Predictions of a model fitted to DFT for known or invented materials (not first-principles results)

[ML-DFT-r2SCAN] Mo (space group Im3̄m, #229), dilute Fe dopant: E_sol relative to the pure solute element = 0.61 eV
[an ML model of the study of adsorption in HSE06 (starting from r²SCAN+rVV10's structures)] BaPdBi(210) surface (space group Pnma, #62): hybrid-DFT (HSE06) adsorption energy for *H = -0.16 eV
[ML-DFT-r2SCAN] HfPd₅P (space group P4/mmm, #123): modulus of rigidity = 57 GPa
[ML-DFT-r2SCAN] Ca₆La₄Sb₃As₂ (space group P6̄2m, #189): ρ(300 K) = 133 μΩ-cm
[ML-RPBE] Th₂Al₇(110) surface (space group Pbam, #55): nitrogen adsorption energy calculated with the RPBE functional = -1.55 eV
[an ML model of a dielectric-dependent hybrid+SOC] YAl0.25In0.75O3/Sr0.5Pb0.5TiO3 on BaTiO3(001) (remark: this method failed a lab check): conduction band offset (Sr₀.₅Pb₀.₅TiO₃ relative to YAl₀.₂₅In₀.₇₅O₃) = -1.73 eV
[ML-r²SCAN with HSE06 band edges] Cu₂CdSiSe₂S₂ (space group C2, #5), substitutional phosphorus on the sulfur site (P(S)), defect formation energy minimized over growth conditions (remark: further charges may be stable): formation energy (EF = Eg/2) = 0.91 eV
[ML-r²SCAN+rVV10] HgInPSe (space group R3m, #160): hole effective mass = 0.45 m_0
[ML-DFT-HSE06] CuBi₂Se (space group R3̄m, #166): estimated energy band gap = 0.00 eV
[ML-DFT-r2SCAN] Sn₂O(001) surface (space group I4₁/amd, #141): electron work function = 4.15 eV
[ML-DFT-r2SCAN] Zr (space group P6₃/mmc, #194), dilute Ca dopant: E_sol relative to the pure solute element = 1.10 eV
[ML-DFT-r2SCAN] CaCu₂O₃ (space group Cmmm, #65), neutral copper vacancy (V(Cu)), copper chemical potential at its upper limit: defect formation energy = 1.77 eV
[ML-r²SCAN+rVV10] SiZrNi₂(211) surface (space group Fm3̄m, #225): electron work function = 3.90 eV
[ML-r²SCAN+rVV10] K2Hg3Sn2S8 (space group Aea2): hole effective mass = 1.15 m_0
[ML-G0W0 with spin-orbit coupling] SrMg₂B₂N₄ (space group P4/m, #83): estimated energy band gap = 4.52 eV
[ML-DFT-r2SCAN] Sn (space group Fd3̄m, #227), dilute Zn dopant: E_sol relative to the pure solute element = 0.50 eV
[ML-r²SCAN+rVV10] KBa3AsTe2 (space group Pnma): estimated energy band gap = 1.38 eV
[ML-DFT-r2SCAN] Pt₂Mn(0001) surface (space group P3̄m1, #164): r²SCAN ΔE_ads(H) = -0.26 eV
[ML-r²SCAN+rVV10 with HSE06 band edges] MgBr₂(0001) on a ScVO₄(101) substrate: valence band offset (MgBr₂ relative to ScVO₄) = -0.64 eV
[ML-r²SCAN+rVV10] amorphous La61Si39 oxynitride with 30% N (remark: a learned potential made the glass): mass density (ρ) = 5.29 g/cm^3
[ML-DFT-r2SCAN] Nb₂IrSn (space group P4/mmm, #123): estimated energy band gap = 0.00 eV
[ML-r²SCAN+rVV10 with HSE06 band edges] ZrC(100) contact to monolayer MoSe₂ (remark: this method failed a lab check): Schottky barrier height for electrons = 0.34 eV
[ML-DFT-r2SCAN] a-SiMgYTiON (14.5 at.% Si, 12.8 at.% Mg, 11.9 at.% Y, 3.4 at.% Ti, 39.6 at.% O and 17.8 at.% N) (remark: a learned potential made the glass): estimated band gap including tail states = 2.65 eV
[ML-r²SCAN+rVV10] KSnCl₂F (space group P2₁/m, #11): me* = 0.79 m_0
[ML-DFT-r2SCAN] Ge (space group I4/mmm, #139), dilute Ca dopant: E_sol relative to the pure solute element = -0.06 eV
[ML-r²SCAN+rVV10] ordered Na₀.₅K₀.₅PbCl₃ (space group R3, #146): hole effective mass = 0.92 m_0
[ML-DFT-r2SCAN] Lu₃AsSe₃(112̄3) surface (space group R3c, #161): γ_surf = 0.77 J m-2
[ML-r²SCAN+U and HSE06] FeSn₂F₁₁ (space group Ibam, #72): static relative permittivity = 7.0
[ML-DFT-HSE06] AgPbIF₂ (space group Cmcm, #63): estimated energy band gap = 3.18 eV
[ML-DFT-r2SCAN] CaAuAl (space group P4/nmm): bulk modulus K = 62 GPa
[ML-DFT-r2SCAN] NbRe2Ge (space group Fm-3m), (001) surface: γ_surf = 2.11 J m-2
[ML-DFT-r2SCAN] BaCuV₂O₇(101̄2) surface (space group P6₃mc, #186): γ_surf = 0.58 J m-2